{"compound": "CdMgTe (12.5% Cd)–Hg0.3125Cd0.6875Se0.125Te0.875 heterointerface grown on CdTe(001)", "method": "ML-HSE06 with spin–orbit coupling", "estimated first layer's gap [eV]": 2.7}
{"compound": "In0.875Al0.125As/In0.6875Al0.3125As0.125P0.875 on GaAs0.375Sb0.625(001)", "method": "ML-HSE06 with spin–orbit coupling", "estimated first layer's gap [eV]": 0.6}
{"compound": "Hg0.3125Cd0.6875S0.875Se0.125–AlAsSb (25% Sb) heterointerface grown on In0.4375Al0.5625As(001)", "method": "ML-HSE06 with spin–orbit coupling", "estimated first layer's gap [eV]": 1.3}
{"compound": "InGaSb (12.5% In)–InAs heterointerface grown on Al0.125Ga0.875Sb(001)", "method": "ML-HSE06 with spin–orbit coupling", "estimated first layer's gap [eV]": 0.44}
{"compound": "InGaP (31.25% In)–AlAsP (31.25% P) heterointerface grown on AlP0.5625Sb0.4375(001)", "method": "ML-HSE06 with spin–orbit coupling", "estimated first layer's gap [eV]": 1.6}
{"compound": "Hg0.5Cd0.3125Mg0.1875Se/Al0.4375Ga0.5625Sb on InAs(001)", "method": "ML-HSE06 with spin–orbit coupling", "estimated first layer's gap [eV]": 0.8}
{"compound": "InAlP (68.75% In)–In0.125Al0.875As0.5Sb0.5 heterointerface grown on InP(001)", "method": "ML-HSE06 with spin–orbit coupling", "estimated first layer's gap [eV]": 1.8}
{"compound": "GaP/InP on GaAs(001)", "method": "ML-HSE06 with spin–orbit coupling", "estimated first layer's gap [eV]": 1.6}